Predictions of a model fitted to DFT for possibly hypothetical materials (not calculations).

With ML-r2SCAN with HSE06 band edges, we obtain for a Mg_{Sc} center in CeRb3S6Sc2 (C2/m, #12) (growth conditions most conducive to defect formation) (remark: further charges may be stable) a formation energy with Fermi level in mid gap of 0.22 eV. Calculations on interstitial Li in BaZn2As2 (Pnma) (in the growth that favours it most) with ML-r2SCAN with HSE06 band edges (remark: further charges may be stable) yield a formation energy with Fermi level in mid gap of 0.97 eV. With an ML model of the study of a defect (r2SCAN+rVV10, against HSE06's band edges), we obtain for a Li_{Mg} center in MgTe (P63/mmc, #194) (remark: further charges may be stable) a defect's formation energy in mid-gap, under the growth that favours it of 0.03 eV. With an ML model of the study of a defect (r2SCAN+rVV10, against HSE06's band edges), we obtain for a H_{i} center in AsGaSi (Cmc21, #36) (remark: further charges may be stable) a defect's formation energy in mid-gap, under the growth that favours it of 1.73 eV. Calculations on a Si_{Cr} center in CrO5Sr2 (C2/m, #12) with an ML model of the study of a defect (r2SCAN, against HSE06's band edges, with one trapped carrier's self-interaction removed) (remark: further charges may be stable) yield a defect's formation energy in mid-gap, under the growth that favours it of 1.43 eV. With ML-r2SCAN with HSE06 band edges, we obtain for a Ba_{Pd} center in BaO5PdSm2 (P4/mbm, #127) (growth conditions most conducive to defect formation) (remark: further charges may be stable) a formation energy with Fermi level in mid gap of 3.41 eV. With ML-r2SCAN+rVV10 with HSE06 band edges, we obtain for a Zn_{i} center in ordered Mg0.5Zn0.5O (Pmc21, #26) (growth conditions most conducive to defect formation) (remark: further charges may be stable) a formation energy with Fermi level in mid gap of 1.55 eV. Calculations on a Cd_{Lu} center in CdLu2O4 (Pnma, #62) (growth conditions most conducive to defect formation) with ML-r2SCAN with HSE06 band edges (remark: further charges may be stable) yield a formation energy with Fermi level in mid gap of 0.42 eV. With an ML model of the study of a defect (r2SCAN+rVV10, against HSE06's band edges, with one trapped carrier's self-interaction removed), we obtain for O on S's site in Cu2AuPS4 (I-42m) (remark: further charges may be stable) a defect's formation energy in mid-gap, under the growth that favours it of 0.75 eV. Calculations on interstitial B in Sr2LuTaO6 (P21/c) (in the growth that favours it most) with ML-r2SCAN with HSE06 band edges (remark: further charges may be stable) yield a formation energy with Fermi level in mid gap of -0.09 eV. Calculations on N on Ge's site in ZnGeS2 (P3m1) (in the growth that favours it most) with ML-r2SCAN+rVV10 with HSE06 band edges (remark: further charges may be stable) yield a formation energy with Fermi level in mid gap of 2.43 eV. With ML-r2SCAN with HSE06 band edges, we obtain for interstitial F in Mg2C (Fm-3m) (in the growth that favours it most) (remark: further charges may be stable) a formation energy with Fermi level in mid gap of 2.62 eV.